A fitted model's guesses for real and hypothetical materials.

According to ML-r²SCAN with spin–orbit coupling, monoclinic Ba12Li4Al3P13 [C2/m] has a valence-band spin splitting Δv of 0.0 meV.

At the ML-r²SCAN with spin–orbit coupling level, TlRuH2Cl8 [P-1] shows a valence-band spin splitting Δv of 0.0 meV.